{"formula": "Sc₂Ir₅", "sg": "#25", "xc": "ML-DFT (r2SCAN)", "magnetic moment [μB/atom]": 0.000}